| crystal | symmetry | functional | result |
|---|---|---|---|
| single-layer WS2 contacted by VS2 | - | ML-r2SCAN+rVV10 | ideal work of separation (unrelaxed) 0.32 J m⁻² |
| Sn2Ti10N5 | #139 | ML-DFT-r2SCAN | shear modulus μ 79 GPa |